Machine-learning estimates, not calculations

| Crystal | Space group | System | Theory | Result |
|---|---|---|---|---|
| Al2O3 | R-3c | Ta(Al) diffusing via V(Al) in charge state -2, corundum | ML-HSE06 | energy barrier for diffusion (excluding formation) 2.64 eV |
| InGaAs2 | - | Si in interstitial configuration with charge +4, ordered zinc-blende | estimated r2SCAN | migration energy 1.42 eV |
| BN | - | interstitial Pt atom in charge state +2, zinc-blende | estimated HSE06 | migration energy 2.36 eV |
| Si3N4 | - | mobile interstitial Nb [+1], β-phase | estimated HSE06 | long-range migration barrier 0.8 eV |
| YOF | R-3m | interstitial S [+2], rhombohedral | surrogate HSE06 | activation energy for migration 1.59 eV |
| ZnSe | F-43m | Br in interstitial configuration carrying total charge +1, zinc-blende | estimated r2SCAN | hopping barrier for long-range diffusion 0.54 eV |
| TaC | - | I_C bound to a nearest-neighbour C vacancy, rock-salt | ML-estimated r2SCAN | diffusion barrier 4.15 eV |
| ZnTe | - | interstitial W [0], zinc-blende | ML-predicted r2SCAN | diffusion barrier 1.1 eV |
| CaF2 | Fm-3m | Br atom at an interstitial site in charge state -1, fluorite-type | ML-estimated r2SCAN | migration barrier 0.87 eV |
| Ga2O3 | - | Cd_Ga + V_Ga complex in charge state -3, β-phase | estimated r2SCAN | activation energy for migration 2.04 eV |
| HfZrO4 | Pc | interstitial Fe diffusion, ordered ferroelectric, charge 0 | ML-estimated r2SCAN | kinetic barrier to long-range diffusion 1.44 eV |
| Y2O3 | Ia-3 | S_O–V_O pair with charge 0, bixbyite | estimated HSE06 | migration barrier 3.01 eV |
| GaN | P63mc | interstitial Ta diffusion, wurtzite, charge +4 | surrogate HSE06 | migration enthalpy 1.58 eV |
| HfO2 | - | Ni_Hf + V_Hf complex in charge state +2, monoclinic | ML-estimated r2SCAN | activation energy for migration 3.05 eV |
| C | - | -2 state of mobile interstitial O, diamond-cubic | estimated r2SCAN | migration barrier 2.52 eV |
| LaAlO3 | - | As atom at an interstitial site carrying total charge -1, rhombohedral | ML-HSE06 | long-range migration barrier 1.02 eV |
| litharge-type SnO | - | Cr atom at an interstitial site in charge state +1 | ML-r2SCAN | migration barrier 0.63 eV |
| SnO2 | - | As_O bound to a nearest-neighbour O vacancy in the -1 charge state, rutile | surrogate r2SCAN | migration energy 3.03 eV |
| BeO | P63mc | interstitial Ga diffusion, wurtzite, charge -1 | ML-r2SCAN | kinetic barrier to long-range diffusion 1.08 eV |
| BAs | F-43m | Ru on interstitial sites [+2], zinc-blende | ML-HSE06 | hopping barrier for long-range diffusion 2.7 eV |
| garnet Y3Al5O12 | - | interstitially diffusing S [-2] | ML-predicted r2SCAN | hopping barrier for long-range diffusion 1.2 eV |
| Ni | Fm-3m | Li migration by the vacancy mechanism, fcc, on Ni's site, paired with a vacancy of Ni | ML-predicted r2SCAN | kinetic barrier to long-range diffusion 1.14 eV |
| CdTe | F-43m | migration of interstitial Pt, zinc-blende, charge 0 | ML-estimated r2SCAN | migration barrier 0.59 eV |
| Cu2O | Pn-3m | migration of interstitial Sn, cuprite, charge 0 | surrogate r2SCAN | migration barrier 0.52 eV |
| TaN | - | Sn_Ta bound to a nearest-neighbour Ta vacancy, WC-type | ML-r2SCAN | diffusion barrier 3.54 eV |
| SiC | P63mc | S on C moving with a neighbouring V_C in the -2 charge state, 4H | ML-estimated r2SCAN | migration enthalpy 3.91 eV |
| tetragonal zirconium oxide | No. 137 | vanadium hopping between interstitial positions, net charge +5 | estimated r2SCAN | migration barrier 2.37 eV |
| GaSb | F-43m | Ca_Ga–V_Ga pair with charge -2, zinc-blende | ML-estimated r2SCAN | migration barrier 2.05 eV |
| rutile TiO2 | - | +2 state of interstitially diffusing Si | ML-estimated r2SCAN | migration barrier 1.09 eV |
| bixbyite Sc2O3 | - | diffusing As interstitials carrying total charge +5 | ML-HSE06 | migration barrier 2.2 eV |
| ZrN | Fm-3m | vacancy-mediated phosphorus diffusion, rock-salt, on Zr's site, paired with a vacancy of Zr | ML-r2SCAN | migration barrier 3.15 eV |
| GeO2 | P3121 | 0 state of B_i, α-quartz | ML-r2SCAN | rate-limiting migration barrier 1.56 eV |